Machine-learning estimates, not calculations

{"compound": "LaRh(001) [Cmcm]/Si(100) [Fd3̄m] stack", "method": "ML-predicted r²SCAN+rVV10", "remark": "this method failed a lab check: work of separation", "work of separation (WoS) [J/m2]": 3.06}
{"compound": "BaGeF₆(101̄0) [R3̄m]/Ba₂OTe(001) [P4/nmm] stack", "method": "ML-predicted r²SCAN+rVV10", "work of separation (WoS) [J/m2]": 0.33}
{"compound": "P4/mmm BaNb4O6(001) on Fm-3m Li3Sb(100)", "method": "ML-predicted r²SCAN+rVV10", "remark": "this method failed a lab check: work of separation", "work of separation (WoS) [J/m2]": 1.45}
{"compound": "V₃Sb(110) [Pm3̄n]/LaPd₃(110) [Pm3̄m] stack", "method": "ML-predicted r²SCAN+rVV10", "work of separation (WoS) [J/m2]": 4.1}
{"compound": "Ba₂PbO₄(110) [I4/mmm]/GeTe(112̄0) [R3m] stack", "method": "ML-predicted r²SCAN+rVV10", "work of separation (WoS) [J/m2]": 0.84}
{"compound": "I4/mmm TaNi2(001) on C2/m Ta2Te3(20-1)", "method": "ML-predicted r²SCAN+rVV10", "work of separation (WoS) [J/m2]": 1.5}
{"compound": "TiSe₂(0001) [P3̄m1]/BaBiO₃(101̄) [C2/m] stack", "method": "ML-predicted r²SCAN+rVV10", "remark": "this method failed a lab check: work of separation", "work of separation (WoS) [J/m2]": 0.44}
{"compound": "RbHoS₂(0001) [R3̄m]/BiPO₄(0001) [P3₁21] stack", "method": "ML-predicted r²SCAN+rVV10", "work of separation (WoS) [J/m2]": 0.44}
{"compound": "Sr(111) bonded to Mo-terminated A15-structured Mo₃Si(001)", "method": "ML-predicted r²SCAN+rVV10", "remark": "this method has passed no lab check, and failed one on pairs that react", "interfacial cleavage energy [J/m2]": 1.93}
{"compound": "NiAl(110) [Pm3̄m]/YCu₅(101̄0) [P6/mmm] stack", "method": "ML-predicted r²SCAN+rVV10", "work of separation (WoS) [J/m2]": 2.82}
{"compound": "P-6m2 WN(0001) on F-43m TmNiSb(110)", "method": "ML-predicted r²SCAN+rVV10", "remark": "this method failed a lab check: work of separation", "work of separation (WoS) [J/m2]": 3.67}
{"compound": "Ti₅Te₄(110) [I4/m]/Cu₂CdSnTe₄(101) [I4̄2m] stack", "method": "ML-predicted r²SCAN+rVV10", "remark": "this method failed a lab check: work of separation", "work of separation (WoS) [J/m2]": 0.83}
{"compound": "Cd(0001) on C(001) (diamond structure)", "method": "ML-predicted r²SCAN+rVV10", "remark": "this method failed its lab check", "interfacial cleavage energy [J/m2]": 1.28}
{"compound": "Co₂Si(001) [Pnma]/ScAs(100) [Fm3̄m] stack", "method": "ML-predicted r²SCAN+rVV10", "work of separation (WoS) [J/m2]": 1.9}
{"compound": "LiBr(110) [Fm3̄m]/CeO₂(110) [Fm3̄m] stack", "method": "ML-predicted r²SCAN+rVV10", "work of separation (WoS) [J/m2]": 1.01}
{"compound": "Ti₃SiC₂(101̄2) [P6₃/mmc]/AgGaSe₂(101) [I4̄2d] stack", "method": "ML-predicted r²SCAN+rVV10", "remark": "this method failed a lab check: work of separation", "work of separation (WoS) [J/m2]": 1.55}
{"compound": "Li₂Te(110) [Fm3̄m]/CuInS₂(110) [I4̄2d] stack", "method": "ML-predicted r²SCAN+rVV10", "work of separation (WoS) [J/m2]": 0.49}
{"compound": "Mo(100) [Im3̄m]/Lu₂SiO₅(101̄) [C2/c] stack", "method": "ML-predicted r²SCAN+rVV10", "remark": "this method failed a lab check: work of separation", "work of separation (WoS) [J/m2]": 1.75}
{"compound": "MoSi₂(001) [I4/mmm]/Cs₂TeCl₆(100) [Fm3̄m] stack", "method": "ML-predicted r²SCAN+rVV10", "remark": "this method failed a lab check: work of separation", "work of separation (WoS) [J/m2]": 0.37}
{"compound": "P6/mmm ThNi2(0001) on Pm-3m SrTiO3(110)", "method": "ML-predicted r²SCAN+rVV10", "remark": "this method failed a lab check: work of separation", "work of separation (WoS) [J/m2]": 1.82}
{"compound": "CoSi₂(110) [Fm3̄m]/Sb(0001) [R3̄m] stack", "method": "ML-predicted r²SCAN+rVV10", "work of separation (WoS) [J/m2]": 1.21}
{"compound": "I-42m V3S(110) on Pm-3m RuAl(100)", "method": "ML-predicted r²SCAN+rVV10", "work of separation (WoS) [J/m2]": 4.7}
{"compound": "Cu₃Sn(001) [Pmmn]/BaHCl(001) [P4/nmm] stack", "method": "ML-predicted r²SCAN+rVV10", "remark": "this method failed a lab check: work of separation", "work of separation (WoS) [J/m2]": 0.33}
{"compound": "LaRu₂(110) [Fd3̄m]/V₃B₄(001) [Immm] stack", "method": "ML-predicted r²SCAN+rVV10", "work of separation (WoS) [J/m2]": 4.81}
{"compound": "RuB₂(001) [Pmmn]/Pt(100) [Fm3̄m] stack", "method": "ML-predicted r²SCAN+rVV10", "work of separation (WoS) [J/m2]": 4.73}
{"compound": "Cmcm Fe3Al2Si4(010) on Pm-3m YZn(110)", "method": "ML-predicted r²SCAN+rVV10", "work of separation (WoS) [J/m2]": 3.15}
{"compound": "ZnSiN₂(100) [Pna2₁]/Te₃SeO₈(001) [P1̄] stack", "method": "ML-predicted r²SCAN+rVV10", "work of separation (WoS) [J/m2]": 1.17}
{"compound": "Tb₂O₂Te(101) [I4/mmm]/NaScO₂(101̄4) [R3̄m] stack", "method": "ML-predicted r²SCAN+rVV10", "work of separation (WoS) [J/m2]": 0.94}
{"compound": "Pm-3m TiRe(110) on P63/mmc Ti2InN(0001)", "method": "ML-predicted r²SCAN+rVV10", "work of separation (WoS) [J/m2]": 5.21}
{"compound": "Fm-3m TaN(100) on P-3m1 SnS2(0001)", "method": "ML-predicted r²SCAN+rVV10", "remark": "this method failed a lab check: work of separation", "work of separation (WoS) [J/m2]": 1.61}
{"compound": "Pm-3m HoRh(100) on I4/mmm SrGa4(112)", "method": "ML-predicted r²SCAN+rVV10", "work of separation (WoS) [J/m2]": 3.02}
{"compound": "Nb₃Se₄(101̄0) [P6₃/m]/Zr₂Se(110) [Pnnm] stack", "method": "ML-predicted r²SCAN+rVV10", "work of separation (WoS) [J/m2]": 2}